Calculated results with some random noise added

## 4H-SiC, Mg substituting for Si in the first coordination shell of substitutional Ti on the Si site
approximate HSE06 results
binding energy when E_F lies at mid-gap: -0.38 eV

## cubic Sc2O3 (space group Ia-3), complex of one Mg atom in place of a host Sc atom and a single Sc vacancy at nearest-neighbour separation
approximate HSE06 results
remark: Mg_Sc–v_Sc(+2) can rearrange into a lower defect; the host may rearrange around Mg_Sc–v_Sc(+2); the host may rearrange around v_Sc(+2); a lower state of v_Sc(+2) may be missing
complex binding energy, Mg_Sc(0) + v_Sc(+2) → Mg_Sc–v_Sc(+2): 0.83 eV

## InGaZnO4 (space group P2/m), Al_Ga-Al_Ga pair, an ordered alloy
approximate HSE06 results
neutral complex dissociation energy: -0.26 eV

## B3 AlAs, Be on Al's site next to Te on As's site
approximate HSE06 results
binding energy at E_F = mid-gap: 0.84 eV

## orthorhombic Si2N2O, C_N-N_O pair
approximate HSE06 results
complex binding energy for total charge +2: 0.98 eV

## hexagonal La2O3, missing O atom beside substitutional Si on the La sublattice
approximate HSE06 results
binding energy at E_F = the host's own trapped hole's level: 0.1 eV

## α-quartz SiO2 (space group P3221), 1NN complex of C at a site normally held by O with the F_i defect
approximate HSE06 results
remark: C_O–F_i(-3) can rearrange into a lower defect; C_O–F_i(-3) may not be converged; C_O–F_i can rearrange into a lower defect
-1/-3 thermodynamic level (from VBM): 6.43 eV

## rock-salt MgO, N_O-V_Mg complex
approximate HSE06 results
remark: N_O–v_Mg can rearrange into a lower defect
energy released by the reaction N_O(+1) + v_Mg(-2) → N_O–v_Mg(-1): 1.08 eV